# Learned estimates of DFT results for materials that may not exist

At the ML-r²SCAN+rVV10 level, Pm-3m HfRu(100) on P4mm BaTiO3(110), fit 2 shows a minimum interfacial distance of 2.02 Å.